## amorphous SiO2/HfO2 with a mixed-oxide dipole layer (50% Sr, 50% Mg)
ML-r2SCAN meta-GGA results
remark: a learned potential made the glass; this method failed a lab check; the HfO2 is largely crystalline
threshold shift: -0.830 V

## amorphous SiO2/HfO2 with an oxide layer of 50% Sn and 50% Zr
ML-r2SCAN meta-GGA results
remark: a learned potential made the glass; this method failed a lab check; the HfO2 is largely crystalline
threshold shift: -0.101 V

## amorphous SiO2/HfO2 with a mixed-oxide dipole layer (50% Tl, 50% Ge)
ML-r2SCAN meta-GGA results
remark: a learned potential made the glass; this method failed a lab check; the HfO2 is largely crystalline
threshold shift: -0.819 V

## amorphous SiO2/HfO2 with a mixed-oxide dipole layer (75% Lu, 25% Cs)
ML-r2SCAN meta-GGA results
remark: a learned potential made the glass; this method failed a lab check; the HfO2 is largely crystalline
threshold shift: -0.626 V

## amorphous SiO2/HfO2 with a mixed-oxide dipole layer (75% Sr, 25% V)
ML-r2SCAN meta-GGA results
remark: a learned potential made the glass; this method failed a lab check; the HfO2 is largely crystalline
threshold shift: -0.917 V

## amorphous SiO2/HfO2 with a mixed-oxide dipole layer (75% Y, 25% Nb)
ML-r2SCAN meta-GGA results
remark: a learned potential made the glass; this method failed a lab check; the HfO2 is largely crystalline
threshold shift: -0.284 V

## amorphous SiO2/HfO2 with an oxide layer of 50% In and 50% Gd
ML-r2SCAN meta-GGA results
remark: a learned potential made the glass; this method failed a lab check; the HfO2 is largely crystalline
threshold shift: -0.289 V

## amorphous SiO2/HfO2 with a mixed-oxide dipole layer (75% Sr, 25% Al)
ML-r2SCAN meta-GGA results
remark: a learned potential made the glass; this method failed a lab check; the HfO2 is largely crystalline
threshold shift: -0.889 V

## amorphous SiO2/HfO2 with an oxide layer of W, at 10.9×10¹⁴ cations/cm²
ML-r2SCAN meta-GGA results
remark: a learned potential made the glass; this method failed a lab check; the HfO2 is largely crystalline
threshold shift: -0.222 V

## amorphous SiO2/HfO2 with a mixed-oxide dipole layer (50% Dy, 50% Bi)
ML-r2SCAN meta-GGA results
remark: a learned potential made the glass; this method failed a lab check; the HfO2 is largely crystalline
threshold shift: -0.573 V

## amorphous SiO2/HfO2 with a mixed-oxide dipole layer (50% B, 50% Lu)
ML-r2SCAN meta-GGA results
remark: a learned potential made the glass; this method failed a lab check; the HfO2 is largely crystalline
threshold shift: -0.186 V

## stack with a mixed oxide of barium (50%) and thallium (50%) between amorphous SiO2 and amorphous HfO2 at a coverage of 10.9×10¹⁴ cations/cm²
ML-r2SCAN meta-GGA results
remark: a learned potential made the glass; this method failed a lab check; the HfO2 is largely crystalline
threshold shift: -1.284 V

## amorphous SiO2/HfO2 with a mixed-oxide dipole layer (75% Ho, 25% Ge)
ML-r2SCAN meta-GGA results
remark: a learned potential made the glass; this method failed a lab check; the HfO2 is largely crystalline
threshold shift: -0.285 V

## amorphous SiO2/HfO2 with a mixed-oxide dipole layer (75% Sc, 25% Y)
ML-r2SCAN meta-GGA results
remark: a learned potential made the glass; this method failed a lab check; the HfO2 is largely crystalline
threshold shift: -0.188 V

## amorphous SiO2/HfO2 with a mixed-oxide dipole layer (75% Sr, 25% Be)
ML-r2SCAN meta-GGA results
remark: a learned potential made the glass; this method failed a lab check; the HfO2 is largely crystalline
threshold shift: -0.956 V

## amorphous SiO2/HfO2 with a mixed-oxide dipole layer (75% Ce, 25% Zr)
ML-r2SCAN meta-GGA results
remark: a learned potential made the glass; this method failed a lab check; the HfO2 is largely crystalline
threshold shift: -0.440 V

## amorphous SiO2/HfO2 with an oxide layer of 50% Dy and 50% Tl
ML-r2SCAN meta-GGA results
remark: a learned potential made the glass; this method failed a lab check; the HfO2 is largely crystalline
threshold shift: -0.796 V

## stack with a mixed oxide of barium (50%) and phosphorus (50%) between amorphous SiO2 and amorphous HfO2 at a coverage of 3.6×10¹⁴ cations/cm²
ML-r2SCAN meta-GGA results
remark: a learned potential made the glass; this method failed a lab check; the HfO2 is largely crystalline
threshold shift: -0.846 V

## a-SiO2/a-HfO2 interface with CeO_x interlayer (Ce dose 3.6×10¹⁴ cm⁻²)
ML-r2SCAN meta-GGA results
remark: a learned potential made the glass; this method failed a lab check; the HfO2 is largely crystalline
threshold shift: -0.486 V

## amorphous SiO2/HfO2 with an oxide layer of 75% Dy and 25% Zr
ML-r2SCAN meta-GGA results
remark: a learned potential made the glass; this method failed a lab check; the HfO2 is largely crystalline
threshold shift: -0.311 V

## amorphous SiO2/HfO2 with an oxide layer of 50% In and 50% Sr
ML-r2SCAN meta-GGA results
remark: a learned potential made the glass; this method failed a lab check; the HfO2 is largely crystalline
threshold shift: -0.776 V

## amorphous SiO2/HfO2 with a mixed-oxide dipole layer (75% B, 25% Sc)
ML-r2SCAN meta-GGA results
remark: a learned potential made the glass; this method failed a lab check; the HfO2 is largely crystalline
threshold shift: -0.187 V

## amorphous SiO2/HfO2 with an oxide layer of 75% Sn and 25% P
ML-r2SCAN meta-GGA results
remark: a learned potential made the glass; this method failed a lab check; the HfO2 is largely crystalline
threshold shift: -0.159 V

## amorphous SiO2/HfO2 with an oxide layer of Ra
ML-r2SCAN meta-GGA results
remark: a learned potential made the glass; this method failed a lab check; the HfO2 is largely crystalline
threshold shift: -1.120 V

## amorphous SiO2/HfO2 with an oxide layer of Pb
ML-r2SCAN meta-GGA results
remark: a learned potential made the glass; this method failed a lab check; the HfO2 is largely crystalline
threshold shift: -0.914 V

## amorphous SiO2/HfO2 with an oxide layer of 50% Bi and 50% Ca
ML-r2SCAN meta-GGA results
remark: a learned potential made the glass; this method failed a lab check; the HfO2 is largely crystalline
threshold shift: -0.878 V

## stack with a mixed oxide of strontium (50%) and cerium (50%) between amorphous SiO2 and amorphous HfO2 at a coverage of 3.6×10¹⁴ cations/cm²
ML-r2SCAN meta-GGA results
remark: a learned potential made the glass; this method failed a lab check; the HfO2 is largely crystalline
threshold shift: -0.727 V

## amorphous SiO2/HfO2 with a mixed-oxide dipole layer (50% Tc, 50% Ti)
ML-r2SCAN meta-GGA results
remark: a learned potential made the glass; this method failed a lab check; the HfO2 is largely crystalline
threshold shift: -0.215 V

## amorphous SiO2/HfO2 with a mixed-oxide dipole layer (75% W, 25% P)
ML-r2SCAN meta-GGA results
remark: a learned potential made the glass; this method failed a lab check; the HfO2 is largely crystalline
threshold shift: -0.269 V

## amorphous SiO2/HfO2 with an oxide layer of 75% Pa and 25% Ti
ML-r2SCAN meta-GGA results
remark: a learned potential made the glass; this method failed a lab check; the HfO2 is largely crystalline
threshold shift: -0.179 V

## amorphous SiO2/HfO2 with a mixed-oxide dipole layer (50% V, 50% Sr)
ML-r2SCAN meta-GGA results
remark: a learned potential made the glass; this method failed a lab check; the HfO2 is largely crystalline
threshold shift: -0.637 V

## amorphous SiO2/HfO2 with a mixed-oxide dipole layer (50% Be, 50% Tc)
ML-r2SCAN meta-GGA results
remark: a learned potential made the glass; this method failed a lab check; the HfO2 is largely crystalline
threshold shift: -0.084 V